Surrogate-model predictions

1. monoclinic HfO2 (P21/c), first-neighbour pair formed by the As-on-O substitution and N at a site normally held by O: ML-predicted HSE06 binding energy for As_O(+1) + N_O(-1) → As_O–N_O(0) 1.39 eV
2. 4H-SiC (P63mc), complex of P at a Si site and a Si vacancy: ML-HSE06 reaction energy gain for P_Si(+1) + v_Si(0) → P_Si–v_Si(+1) 0.03 eV
3. θ-Al2O3 (C2/m), Si-on-Al substitution in the first coordination shell of Co at an interstitial site: ML-estimated HSE06 energy released by the reaction Si_Al(-1) + Co_i(0) → Si_Al–Co_i(-1) 1.14 eV
4. h-BN (P63/mmc), nearest-neighbor pair of interstitial Cu and a N atom occupying a B site: ML-estimated HSE06 (remark: shallow levels aren't counted) transition level above valence band (+1/0) 2.96 eV
5. monoclinic ZrO2, Mn on Zr's site next to a vacancy of O: ML-HSE06 (remark: shallow levels aren't counted) transition level above valence band (+3/+2) 0.69 eV
6. monoclinic Ga2O3, complex of one N atom in an interstitial position and the Fe_Ga substitutional defect at nearest-neighbour separation: ML-HSE06 (remark: shallow levels aren't counted) 0/-1 ionization level above the VBM 2.92 eV